Crystal	Space group	Functional	Result
monoclinic Ge2 Hf1 S5 Se3 Sn4	Cc	ML-hybrid DFT (HSE06)	high-frequency dielectric constant ε∞ 11.2
orthorhombic Gd2 O1 Po2	Pnma	ML-r2SCAN and PBEsol	high-frequency dielectric constant ε∞ 11.3
C13H15N3O2	P21/m	ML-DFT (r2SCAN)	electronic contribution to the dielectric constant from r2SCAN 2.90
triclinic Bi1 O3 Se4	P-1	ML-DFT (r2SCAN)	electronic contribution to the dielectric constant from r2SCAN 7.66